# A fitted model's guesses for materials that may not exist (not simulated directly)

With ML-r2SCAN+rVV10, we obtain for the monoclinic Co<sub>2</sub>Al<sub>9</sub>(001)/hexagonal WSe<sub>2</sub>(0001) interface (remark: this method failed a lab check) a work of separation of 0.6 J/m². With ML-r2SCAN+rVV10, we obtain for the hexagonal NbGe<sub>2</sub>(10-10)/tetragonal TeO<sub>2</sub>(101) interface (remark: this method failed a lab check) a work of separation of 1.8 J/m².